Values estimated by a neural network for known or invented materials (not first-principles results).

ML-DFT-r2SCAN run on ZrNbO₄F (P222₁) finished: m_h* = 2.73 m₀
ML-DFT-r2SCAN run on Na₄Li₂Si₂PbO₉ (R3m) finished: m_h* = 5.7 m₀
ML-DFT-r2SCAN run on LiLuSe₂ (R-3m) finished: m_h* = 0.70 m₀
ML-r2SCAN+rVV10 run on Bi₅CuS₈ (F-43m) finished: m_h* = 2.14 m₀
ML-DFT-r2SCAN run on W₂O₃(PO₄)₂ (Pnnm) finished: m_h* = 6.2 m₀
ML-r2SCAN+rVV10 run on GeSe₂F (P-1) finished: m_h* = 1.14 m₀
ML-DFT-r2SCAN run on Na2GaF5 (Cmcm) finished: m_h* = 9.1 m₀
ML-r2SCAN+rVV10 run on C12H16N4NiO4S (C2/c) finished: m_h* = 9.5 m₀
ML-r2SCAN+rVV10 run on Cs₂DyCl₅ (Pnma) finished: m_h* = 5.8 m₀
ML-DFT-r2SCAN run on CdGaF₅ (C2/c) finished: m_h* = 4.4 m₀
ML-DFT-r2SCAN run on Ba₅Cr₂O₉(O₂) (C2/c) finished: m_h* = 7.1 m₀
ML-DFT-r2SCAN run on CsFeSe₂ (P4/nmm) finished: m_h* = 1.13 m₀